Output of a DFT surrogate for possibly hypothetical materials (not first-principles results).

ML-r²SCAN with HSE06 band edges run on rhombohedral Ag3 Na1 S8 Sc4 in R3̄m, Coᵢ defect, under the most favorable growth conditions for the defect (remark: further charges may be stable) finished: formation energy with Fermi level in mid gap = 1.85 eV
ML-r²SCAN with HSE06 band edges run on monoclinic As1 Np1 O5 in C2/c, V_O defect, under the most favorable growth conditions for the defect (remark: further charges may be stable) finished: formation energy with Fermi level in mid gap = 1.10 eV
ML-r²SCAN with HSE06 band edges run on rhombohedral O3 Sr1 Ti1 in R3̄, V_Sr defect, under the most favorable growth conditions for the defect (remark: further charges may be stable) finished: formation energy with Fermi level in mid gap = 0.58 eV
an ML model of the study of a defect (r²SCAN+rVV10, against HSE06's band edges, with one trapped carrier's self-interaction removed) run on orthorhombic Hg1 Te1 in Pnnm, Sb_Te defect (remark: further charges may be stable) finished: defect's formation energy in mid-gap, under the growth that favours it = 0.48 eV
ML-r²SCAN with HSE06 band edges run on monoclinic C1 O6 S2 in P2₁/c, N_O defect, under the most favorable growth conditions for the defect (remark: further charges may be stable) finished: formation energy with Fermi level in mid gap = 3.10 eV
ML-r²SCAN+rVV10 with HSE06 band edges run on Sr4As2O in I4/mmm, U on Sr's site, in the growth that favours it most (remark: further charges may be stable) finished: formation energy with Fermi level in mid gap = 0.47 eV
ML-r²SCAN with HSE06 band edges run on LiBiSeS in Cc, La on Li's site, in the growth that favours it most (remark: further charges may be stable) finished: formation energy with Fermi level in mid gap = 0.67 eV
ML-r²SCAN with HSE06 band edges run on CsSnBi in Pnma, Bi vacancy, in the growth that favours it most (remark: further charges may be stable) finished: formation energy with Fermi level in mid gap = 1.03 eV
an ML model of the study of a defect (r²SCAN+rVV10, against HSE06's band edges) run on orthorhombic Ca1 Se4 Sr3 in Cmmm, As_Se defect (remark: further charges may be stable) finished: defect's formation energy in mid-gap, under the growth that favours it = 0.70 eV
ML-r²SCAN+rVV10 with HSE06 band edges run on FrCuPaS3 in Cmcm, Si on Cu's site, in the growth that favours it most (remark: further charges may be stable) finished: formation energy with Fermi level in mid gap = 1.76 eV
ML-r²SCAN with HSE06 band edges run on tetragonal Ga2 O4 Zn1 in P4₁22, Oᵢ defect, under the most favorable growth conditions for the defect (remark: further charges may be stable) finished: formation energy with Fermi level in mid gap = 3.69 eV
ML-r²SCAN with HSE06 band edges run on CuNb3O8 in P21/c, no. 14, Dy atom occupying a Cu lattice site, Δμ at the growth limit of lowest defect ΔHf (remark: further charges may be stable) finished: formation energy with Fermi level in mid gap = 1.95 eV